Rough figures, taken from calculations and perturbed at random

| formula | space group | system | theory | remark | result |
|---|---|---|---|---|---|
| rutile GeO2 | P42/mnm | single F atom replacing O with Al occupying one Ge site as its nearest neighbour | approximate HSE06 | - | binding energy evaluated at mid-gap 0.77 eV |
| HfZrO4 | Pc | Al on Hf's site next to Sc on Hf's site, an ordered alloy | approximate HSE06 | the host may rearrange around Al_Hf–Sc_Hf(0) | binding energy with pair and constituents neutral 1.33 eV |
| 2H-AlN | - | Li on Al's site next to Zn on Al's site | approximate HSE06 | - | E_C − ε(+1/0) 5.25 eV |
| α-Al2O3 | - | C_O substitutional defect with Ge occupying one Al site as its nearest neighbour | approximate HSE06 | - | binding energy in the neutral charge state 4.15 eV |
| monoclinic ZrO2 | - | Ge on Zr's site next to Y on Zr's site | approximate HSE06 | - | defect-pair binding energy for Ge_Zr(0) + Y_Zr(-1) → Ge_Zr–Y_Zr(-1) 0.24 eV |
| Si-I | - | first-neighbour pair formed by Se at a site normally held by Si and Pt occupying one Si site | approximate HSE06 | - | binding energy (positive if they attract) (Pt_Si(0) + Se_Si(+1) → Pt_Si–Se_Si(+1)) 1.34 eV |
| WSe2 | P63/mmc | Ga migration by the interstitial mechanism, bulk 2H, charge +1 | approximate HSE06 | r2SCAN's barrier changed by -0.13 eV from the smaller supercell to the larger, so it may not be converged in the cell's size | migration barrier (within the (0 0 1) plane) 1.24 eV |
| monoclinic HfO2 | P21/c | N on O's site next to Nb on Hf's site | approximate HSE06 | - | binding energy (positive if they attract) (Fermi level at mid-gap) 0.49 eV |
| bulk 2H-WS2 | - | C substituting for S next to Nb substituting for W | approximate HSE06 | - | charge-neutral pair binding energy -0.24 eV |
| Y3Al5O12 | - | Zr interstitial, q = +2, garnet | approximate r2SCAN | At the highest saddle the closed shell isn't the lowest electronic state; If the spin changes on the way, to 2 unpaired electrons, the barrier in r2SCAN could be as low as 1.94 eV; If the spin changes on the way, to 2 unpaired electrons, the barrier in HSE06 could be as low as 2.12 eV | migration enthalpy (in all three dimensions) 2.23 eV |
| 4H-SiC | - | Be substituting for Si immediately neighbouring N at a site normally held by C | approximate HSE06 | - | transition level above valence band (0/-1) 0.92 eV |
| rock-salt MgO | - | V_Mg defect with the N-on-O substitution as its nearest neighbour | approximate HSE06 | N_O–v_Mg can rearrange into a lower defect | binding energy (positive if they attract) (Fermi level at mid-gap) -0.24 eV |